Machine-learning estimates for known or invented materials (not calculations)

Calculations on ErSi on 3C-SiC(110) with ML-r2SCAN with HSE06 band edges (remark: this method failed a lab check; 4f levels left out) yield an electron barrier of 0.7 eV. With ML-r²SCAN, we obtain for the (010) surface of orthorhombic Ba2Ge5N8 in Pmn21 an ionization energy of 3.7 eV. Calculations on orthorhombic ZnSnSiO5 in Pnnm with ML-r2SCAN and r2SCAN+rVV10 yield a static dielectric constant of 9. With ML-r2SCAN+rVV10 with HSE06 band edges, we obtain for cubic ScAl3(111) on top of fluorite-type HgF2(111) (remark: this method failed a lab check) an electron barrier of -0.2 eV. With ML-r²SCAN, we obtain for AgAlS2 in Pna21 (at 300 K) an isotopically pure lattice thermal conductivity of 1.0 W/(m K). With ML-r2SCAN+rVV10 with HSE06 band edges, we obtain for W(110) on PbWO4(101) an electron barrier of 1.6 eV. With an ML model of a dielectric-dependent hybrid + SOC, we obtain for the YLuO3–KTa0.5Nb0.5O3 heterointerface, (001) orientation, at the in-plane lattice constant of LaScS3 (remark: this method failed a lab check) a hole barrier from the first layer into the second of 0.4 eV. With ML-r²SCAN, we obtain for a neutral Pd-site vacancy (V_{Pd}) in tetragonal AgPd9Cu2 in P4/mmm (Pd-rich) a formation energy of 1.0 eV. With ML-DD-RSH-CAM, we obtain for a Li-for-Mg substitution (Li_{Mg}) in rhombohedral C18H6Mg3O12 in R-3 (remark: further charges may be stable) a transition level above valence band (0/-1) of 2.1 eV. With ML-r2SCAN+U, we obtain for the interchange of one Lu atom and one Cu atom in cubic Lu2Cu2O7 in Fd-3m (charge: 0) an energy to exchange two nearby atoms of 2.3 eV. With ML-r²SCAN, we obtain for triclinic BaCa4FeN6 in P-1 a hole mass of 4 m_e. Calculations on the (11-1) surface of monoclinic SnGeO4 in P21/c with ML-r²SCAN yield a surface energy of 1.3 J/m2. Calculations on a S antisite on the Zn site (S_{Zn}) in cubic Zn4OS3 in P-43m with ML-r2SCAN with HSE06 band edges (remark: further charges may be stable) yield a transition level above valence band (0/-1) of 1.8 eV. With ML-r²SCAN, we obtain for K3RuH7 in P2 a mean electron effective mass of 1.0 m_e. Calculations on amorphous silicon bismuth oxide (Si0.58Bi0.42O1.79) with ML-r²SCAN (remark: a learned potential made the glass) yield a static dielectric constant of 11. Calculations on monolayer PbI2 on Au(111) with ML-r2SCAN+rVV10 yield a unrelaxed work of separation of 0.4 J/m².